Compound, Symmetry, Case, Method, Remark, Result
ordered CdIn2GeAs0.25P3.75, Cm, temperature: 300, ML-r2SCAN+rVV10, -, "average LTC at room temperature excluding isotope scattering, from r2SCAN Boltzmann transport calculations 16.2 W m⁻¹ K⁻¹"
Ca3 F28 Fe4 Pb1 Zn4, P2_1/c, -, ML-r2SCAN+U, -, estimated VBM–CBM gap 3.12 eV
tetragonal CuBSe2(101)/hexagonal SrP(10-10) heterointerface, -, -, ML-r2SCAN+rVV10 with HSE06 band edges, -, ΔE_v (CuBSe2 relative to SrP) -0.47 eV
interface between Cu(001) and Al-terminated Ti2AlC(0001), -, -, ML-r2SCAN+rVV10, this method failed a lab check, ideal work of separation (W_sep) 3.42 J m⁻²
At1 Ca2 N1, R-3m, -, ML-r2SCAN+rVV10, -, estimated VBM–CBM gap 2.21 eV
amorphous Si17B63C8N12 (2.386 g/cm3), -, -, ML-r2SCAN, a learned potential made the glass, static k value 16.2
"P4/nmm ZrS(001) on P63/mmc Cr2AlC(0001), fit 3", -, -, ML-r2SCAN+rVV10, this method failed a lab check, separation work 2.70 J m⁻²
Be3 Mg1 Te4, P-43m, "Mg antisite on the Be site, at the chemical potential limit most favorable to the defect", ML-r2SCAN+rVV10 with HSE06 band edges, further charges may be stable, formation energy (E_F = E_g/2) 0.06 eV